Y12Ge4PtRh3 (P-3m1) by ML-r2SCAN → plasma frequency 1.93 eV
U4Zr5C9 (I4/mmm) by ML-r2SCAN → plasma frequency 2.28 eV
Ba₂Fe₆CoNi₂Rh₂ (C2/c, monoclinic) by ML-r2SCAN+rVV10 → plasma frequency 2.66 eV
Y₅InTe₄ (I4/m, tetragonal) by ML-r2SCAN+rVV10 → plasma frequency 3.55 eV
SiCo₈ (I4/mmm, tetragonal) by ML-r2SCAN → plasma frequency 5.57 eV
MnCoAl2 (P4/mmm) by ML-r2SCAN, from the Fermi surface → mean plasma energy ħω_p 4.59 eV
Er₂Fe₂Ge₂C (C2/m, monoclinic) by ML-r2SCAN → plasma frequency 1.65 eV
Y₂₇HfAg₂Pt₃ (C2/m, monoclinic) by ML-r2SCAN → plasma frequency 1.40 eV
Sc₂SbPd₃ (Cmmm, orthorhombic) by ML-r2SCAN → plasma frequency 3.86 eV
TbMo₂Al₄ (I4/mmm, tetragonal) by ML-r2SCAN → plasma frequency 3.56 eV
CaIrRuAs₂ (I-4m2, tetragonal) by ML-r2SCAN → plasma frequency 3.74 eV
InSiS (I4/mmm, tetragonal) by ML-r2SCAN+rVV10 → plasma frequency 2.75 eV
Mg₃Pd₇As₄ (C2/m, monoclinic) by ML-r2SCAN → plasma frequency 3.24 eV
Zn7Cu7Mo7Pt14W (P3m1) by ML-r2SCAN → plasma frequency 3.29 eV
Ba₂₅SrCu₁₄Ag₂₈Au (Imm2, orthorhombic) by ML-r2SCAN → plasma frequency 2.24 eV
Ce2WMoN6 (P21/c) by ML-r2SCAN → plasma frequency 1.83 eV